Estimates, from a fitted model

# ML-estimated ΔH_f [eV/atom]
Al7HoO21Te3 is -2.69
Na2PtCl4 is -1.45
orthorhombic Ag3BiSe3 (P212121) is -0.20
Ce5Sb3 is -1.06
Tl3Sb2I9 is -0.45
Hf5Al3 is -0.37
Nb3Ge2Br23 is -0.85
MgF (magnesium monofluoride) is -2.74